Estimates for ideal, clean interfaces

Within ML-estimated r2SCAN+rVV10, strontium(001) bonded to dititanium nitride (111) (remark: this method has passed no lab check, and failed one on pairs that react) is found to have an interfacial work of separation of 1.29 J m-2. iron(110) covered by Ni3Sn4(100) was studied in ML-estimated r2SCAN+rVV10, where its interfacial work of separation equals 3.29 J m-2. Pm-3n V3Ge(100) on P213 RuSi(100) was studied in ML-estimated r2SCAN+rVV10 (remark: this method failed a lab check: work of separation), where its interfacial work of separation equals 4.67 J m-2. titanium disilicide (021) (Cmcm) covered by dititanium oxide (0001) was studied in ML-estimated r2SCAN+rVV10, where its interfacial work of separation equals 4.1 J m-2. Within ML-estimated r2SCAN+rVV10, Pm-3m LaB6(111) on Pm-3m Ti3InN(100) is found to have an interfacial work of separation of 2.46 J m-2. Within ML-estimated r2SCAN+rVV10, ScAlN2(010) [wurtzite (10-10)] covered by copper(111) (remark: this method failed a lab check: work of separation) is found to have an interfacial work of separation of 1.97 J m-2. Pm-3m Pd3Sn(100) on P63/mmc AgAlO2(10-10) was studied in ML-estimated r2SCAN+rVV10 (remark: this method failed a lab check: work of separation), where its interfacial work of separation equals 1.26 J m-2. Within ML-estimated r2SCAN+rVV10, Fe(110) on RuB2(210) (ruthenium diboride structure) (remark: this method has passed no lab check, and failed one on pairs that react) is found to have an interfacial work of separation of 3.85 J m-2. Within ML-estimated r2SCAN+rVV10, nickel monoaluminide (110) bonded to aluminum phosphate (10−12) (remark: this method failed a lab check: a work of adhesion's change between two substrates) is found to have an interfacial work of separation of 0.73 J m-2. Within ML-estimated r2SCAN+rVV10, nickel(001) bonded to rhodium silicide (001) (remark: this method has passed no lab check, and failed one on pairs that react) is found to have an interfacial work of separation of 3.79 J m-2. Within ML-estimated r2SCAN+rVV10, InSiTe3(0001) covered by RbDyS2(0001) is found to have an interfacial work of separation of 0.28 J m-2. I4/mmm In(110) on I4/mmm MoSi2(110) was studied in ML-estimated r2SCAN+rVV10, where its interfacial work of separation equals 1.63 J m-2. tantalum carbide (100) covered by molybdenum monoboride (001) was studied in ML-estimated r2SCAN+rVV10, where its interfacial work of separation equals 4.16 J m-2. Within ML-estimated r2SCAN+rVV10, 6H silicon carbide (0001)B covered by titanium(10-11) (remark: this method failed a lab check: work of separation) is found to have an interfacial work of separation of 6.01 J m-2. gold(100) covered by niobium arsenide (001) was studied in ML-estimated r2SCAN+rVV10, where its interfacial work of separation equals 3.46 J m-2. Within ML-estimated r2SCAN+rVV10, zinc fluoride (100) covered by MnPd(110) (remark: this method failed a lab check: work of separation) is found to have an interfacial work of separation of 1.13 J m-2. Within ML-estimated r2SCAN+rVV10, RbLaS2(0001) covered by potassium(100) (remark: this method failed a lab check: work of separation) is found to have an interfacial work of separation of 0.47 J m-2. Within ML-estimated r2SCAN+rVV10, zinc(0001) bonded to C49-structured titanium disilicide (111) (remark: this method has passed no lab check, and failed one on pairs that react) is found to have an interfacial work of separation of 1.48 J m-2. LaZn5(11-21) covered by tantalum monoboride (010) was studied in ML-estimated r2SCAN+rVV10, where its interfacial work of separation equals 3.54 J m-2. Within ML-estimated r2SCAN+rVV10, copper indium sulfide (103) covered by ruthenium(10-11) (remark: this method failed a lab check: work of separation) is found to have an interfacial work of separation of 3.09 J m-2. Within ML-estimated r2SCAN+rVV10, Pm-3m ScPd3(111) on Pm-3m PbTiO3(110) (remark: this method failed a lab check: work of separation) is found to have an interfacial work of separation of 1.94 J m-2. Within ML-estimated r2SCAN+rVV10, zinc selenide (110) covered by InGaO3(10-10) is found to have an interfacial work of separation of 0.57 J m-2. c-BN(100) covered by monoclinic bismuth vanadate (010) was studied in ML-estimated r2SCAN+rVV10, where its interfacial work of separation equals 2.68 J m-2. Within ML-estimated r2SCAN+rVV10, IrGe(001) covered by platinum(110) is found to have an interfacial work of separation of 3.45 J m-2.